## Al4GeO8 (C2/m), Al and Ge on each other's sites, charge: 0
ML-r2SCAN results
energy to exchange two nearby atoms: 0.4 eV

## silver containing dissolved hafnium at 450 kelvin
ML-r2SCAN results
free energy of segregation to grain boundaries: -0.1 eV

## amorphous La0.63Si0.19Ti0.18O1.685
ML-r2SCAN+rVV10 results
remark: a learned potential made the glass
density: 5.4 g/cm³

## TiS3 (Cmcm, #63), F_S, in the growth regime where the defect forms most readily
ML-r2SCAN+rVV10 with HSE06 band edges results
remark: further charges may be stable
formation energy with Fermi level in mid gap: 1.1 eV